Estimates, from a fitted model

Columns: ML-estimated enthalpy of formation [eV/atom]; ML-estimated hardness [GPa]; ML-estimated bulk modulus [GPa]
LaH4Se2NO8: -1.36 2.28 38
Cu2Na: 0.04 2.78 65
PbNa2Cl6: -1.41 0.63 15
CuDy2O4: -3.03 8.1 150
cubic AuAs2 (Pa-3): -0.01 4.83 100
Ba(BeP)2 (I4/mcm): -0.85 5.4 66
RuMgO3: -1.90 12.1 180
FCl: -0.50 0.67 7.7